Machine-learning estimates, not calculations

Q: What does ML-estimated r2SCAN+rVV10 give for a V2AlC(0001) [P63/mmc]/Ni3Si(111) [Pm-3m] stack?
A: The W_sep is 5.5 J m⁻².

Q: What does ML-estimated r2SCAN+rVV10 give for Fm-3m RbCl(110) on I41/amd TbAsO4(100)?
A: The W_sep is 0.59 J m⁻².

Task: estimate the ML-estimated r2SCAN+rVV10 result for an Yb(111) [Fm-3m]/Ca3AsN(110) [Pnma] stack (remark: this method failed a lab check: work of separation).
Answer: W_sep 1.07 J m⁻²

Task: estimate the ML-estimated r2SCAN+rVV10 result for R-3m Bi(0001) on I4/mcm W2B(101).
Answer: W_sep 2.06 J m⁻²

Q: What does ML-estimated r2SCAN+rVV10 give for P6/mmm YB2(10-10) on Fm-3m Co(111)?
A: The W_sep is 5.19 J m⁻².

Task: estimate the ML-estimated r2SCAN+rVV10 result for an YSe(100) [Fm-3m]/TiNiSn(100) [F-43m] stack (remark: this method failed a lab check: work of separation).
Answer: W_sep 2 J m⁻²

Task: estimate the ML-estimated r2SCAN+rVV10 result for a TaN(10-10) [P-62m]/Sr3P2O8(01-15) [R-3m] stack (remark: this method failed a lab check: work of separation).
Answer: W_sep 1.59 J m⁻²

Task: estimate the ML-estimated r2SCAN+rVV10 result for a TiGa3(101) [I4/mmm]/V6Si5(010) [Ibam] stack.
Answer: W_sep 3.34 J m⁻²

Q: What does ML-estimated r2SCAN+rVV10 give for a NbN(100) [Fm-3m]/YbHg(100) [Pm-3m] stack?
A: The W_sep is 2.05 J m⁻².

Task: estimate the ML-estimated r2SCAN+rVV10 result for P42/mnm GeO2(100) on P2/c InTaO4(11-1).
Answer: W_sep 0.69 J m⁻²

Task: estimate the ML-estimated r2SCAN+rVV10 result for a Ni2In3(10-10) [P-3m1]/KF(100) [Fm-3m] stack (remark: this method failed a lab check: work of separation).
Answer: W_sep 0.33 J m⁻²

Task: estimate the ML-estimated r2SCAN+rVV10 result for a K(110) [Im-3m]/MoP2(021) [Cmc21] stack.
Answer: W_sep 1.03 J m⁻²

Q: What does ML-estimated r2SCAN+rVV10 give for a TiSi2(010) [Cmcm]/Pb2ZrTiO6(110) [I4mm] [perovskite (100)] stack (remark: this method failed a lab check: work of separation)?
A: The W_sep is 1.8 J m⁻².

Q: What does ML-estimated r2SCAN+rVV10 give for a LaMg2(100) [Fd-3m]/In4Se3(010) [Pnnm] stack (remark: this method failed a lab check: work of separation)?
A: The W_sep is 1.56 J m⁻².

Q: What does ML-estimated r2SCAN+rVV10 give for a TiSi2(001) [Fddd]/Pd(111) [Fm-3m] stack?
A: The W_sep is 4.93 J m⁻².

Q: What does ML-estimated r2SCAN+rVV10 give for a Ca(111) [Fm-3m]/Zr2InN(0001) [P63/mmc] stack?
A: The W_sep is 2.01 J m⁻².

Q: What does ML-estimated r2SCAN+rVV10 give for a Ta2N(10-10) [P-31m]/NiB(110) [Cmcm] stack?
A: The W_sep is 3.7 J m⁻².

Task: estimate the ML-estimated r2SCAN+rVV10 result for the corundum-type Al2O3(0001)/Mg(0001) interface (remark: this method failed a lab check: a work of adhesion's change between two substrates).
Answer: W_sep 1.02 J m⁻²

Task: estimate the ML-estimated r2SCAN+rVV10 result for a Zr(0001) [P63/mmc]/In(110) [I4/mmm] stack.
Answer: W_sep 2.57 J m⁻²

Q: What does ML-estimated r2SCAN+rVV10 give for the YF3(001)/Re(0001) interface (remark: this method failed a lab check: a work of adhesion's change between two substrates)?
A: The W_sep is 0.67 J m⁻².

Task: estimate the ML-estimated r2SCAN+rVV10 result for a LaGa2(0001) [P6/mmm]/ZnS(100) [F-43m] stack (remark: this method failed a lab check: work of separation).
Answer: W_sep 1.91 J m⁻²

Q: What does ML-estimated r2SCAN+rVV10 give for an YbIn(100) [Pm-3m]/NiB(010) [Cmcm] stack?
A: The W_sep is 2.52 J m⁻².

Q: What does ML-estimated r2SCAN+rVV10 give for a MnO2(101) [P42/mnm]/CdSe(10-10) [P63mc] stack?
A: The W_sep is 0.81 J m⁻².

Task: estimate the ML-estimated r2SCAN+rVV10 result for an YNi2(111) [Fd-3m]/LaB6(111) [Pm-3m] stack.
Answer: W_sep 2.5 J m⁻²